Estimated by a model fitted to DFT

Calculations on As migration by the interstitial mechanism in SiC in P63mc (4H, charge +1) with surrogate HSE06 yield a rate-limiting migration barrier of 2.47 eV.
With ML-estimated r2SCAN, we obtain for Au hopping via vacancies in Si in Fd-3m (diamond-cubic, on Si's site, paired with a vacancy of Si, charge +1) a diffusion barrier of 1.13 eV.
With ML-predicted r2SCAN, we obtain for interstitial Ru carrying total charge +1 in YOF in R-3m (rhombohedral) a hopping barrier for long-range diffusion of 2.25 eV.
With ML-estimated HSE06, we obtain for the Fe interstitial carrying total charge +1 in hafnon, HfSiO4 a migration enthalpy of 0.49 eV.
Calculations on interstitially diffusing Se [+2] in ZnTe (zinc-blende) with ML-predicted HSE06 yield a migration barrier of 0.82 eV.
With estimated HSE06, we obtain for the -4 state of Cd on B moving with a neighbouring V_B in BN in F-43m (zinc-blende) a migration energy of 3.31 eV.
With ML-estimated r2SCAN, we obtain for Ni_N–V_N pair in WC-type TaN an activation energy for migration of 4.78 eV.
With surrogate r2SCAN, we obtain for S_N + V_N complex in ZrN in Fm-3m (rock-salt) a rate-limiting migration barrier of 3.85 eV.
Calculations on interstitially diffusing B [+1] in HfO2 in Pca21 (polar orthorhombic) with ML-r2SCAN yield a hopping barrier for long-range diffusion of 1.18 eV.
With estimated r2SCAN, we obtain for Zr(i) with charge +2 in ZnO (wurtzite) an energy barrier for diffusion (excluding formation) of 1.12 eV.
With estimated r2SCAN, we obtain for interstitial Ba diffusion in GeO2 in P3121 (α-quartz, charge +2) a kinetic barrier to long-range diffusion of 0.62 eV.
Calculations on migration of interstitial boron in CdTe in F-43m (zinc-blende, charge -1) with ML-predicted HSE06 yield a migration barrier of 0.89 eV.